Calculated results with some random noise added

approximate HSE06 predicts that C substituting for O in the first coordination shell of the In_Hf substitutional defect in monoclinic HfO2 has a (0/-3) level measured from the valence band maximum of 3.42 eV.